Machine-learning estimates, not calculations

4H-SiC, Cr on interstitial sites [+2] / ML-HSE06 / migration barrier 3.17 eV